Within ML-r2SCAN, AgIrZn<sub>2</sub> (No. 99) is found to have an absorption of a small sphere in water (400 to 700 nm) of 20 μm²/μm³.
Ca<sub>2</sub>Ir<sub>2</sub>GeAl<sub>3</sub> (No. 24) was studied in ML-r2SCAN, where its absorption of a small sphere in water (400 to 700 nm) equals 23 μm²/μm³.
Within ML-r2SCAN, LiYSi<sub>3</sub>Ru (No. 143) is found to have an absorption of a small sphere in water (400 to 700 nm) of 12 μm²/μm³.
YSc<sub>5</sub>VTc<sub>2</sub>Mo<sub>7</sub> (No. 71) was studied in ML-r2SCAN, where its absorption of a small sphere in water (400 to 700 nm) equals 11 μm²/μm³.
BaRhGa<sub>5</sub> (No. 123) was studied in ML-r2SCAN, where its absorption of a small sphere in water (400 to 700 nm) equals 17 μm²/μm³.
Within ML-r2SCAN, Ta<sub>12</sub>TiV<sub>10</sub>Sb<sub>3</sub> (No. 216) is found to have an absorption of a small sphere in water (400 to 700 nm) of 11 μm²/μm³.
Within ML-r2SCAN, Hf<sub>3</sub>Ru<sub>4</sub>In (No. 166) is found to have an absorption of a small sphere in water (400 to 700 nm) of 9 μm²/μm³.
La<sub>3</sub>P<sub>2</sub>Ge (No. 71) was studied in ML-r2SCAN+rVV10, where its absorption of a small sphere in water (400 to 700 nm) equals 14 μm²/μm³.
Within ML-r2SCAN, Zn<sub>10</sub>In<sub>5</sub>Ni<sub>6</sub> (No. 55) is found to have an absorption of a small sphere in water (400 to 700 nm) of 13 μm²/μm³.
Ca<sub>2</sub>MgCr<sub>3</sub>Al<sub>4</sub> (No. 81) was studied in ML-r2SCAN, where its absorption of a small sphere in water (400 to 700 nm) equals 17 μm²/μm³.
Within ML-r2SCAN, Ca<sub>2</sub>Zn<sub>3</sub>In (No. 2) is found to have an absorption of a small sphere in water (400 to 700 nm) of 23 μm²/μm³.
Within ML-r2SCAN, LaYZr<sub>2</sub>Re<sub>6</sub>Os<sub>2</sub> (No. 38) is found to have an absorption of a small sphere in water (400 to 700 nm) of 10 μm²/μm³.